## CsPHSe3 (No. 12)
ML-r2SCAN+rVV10 results
shear modulus: 7.0 GPa

## Mo (Fm-3m), dilute Te solute
ML-r2SCAN results
heat of solution from its element: 1.50 eV

## BaSc3InO2 (P4/nmm), In and O on each other's sites, charge: 0
ML-r2SCAN results
energy to exchange two nearby atoms: 3.87 eV

## TaNbNiPd (No. 8)
ML-r2SCAN results
bulk modulus: 216 GPa

## Ta (No. 229), dilute limit of Si doping
ML-r2SCAN results
heat of solution from its element: -0.68 eV

## FeI2 (2L)
ML-r2SCAN+rVV10 results
remark: this method failed a lab check
work of separation: 0.216 J/m²

## NdOF (No. 129)
ML-r2SCAN results
bulk modulus: 128 GPa

## Zn4In2As3I5 (No. 35)
ML-r2SCAN+rVV10 results
shear modulus: 15.2 GPa